Estimated by a model fitted to DFT

Formula & Method & Work of separation [J m⁻²] \\
\hline
Fm-3m DyH$_{2}$(111)/Fm-3m Rh(110) junction & ML-predicted r²SCAN+rVV10 & 3.36 \\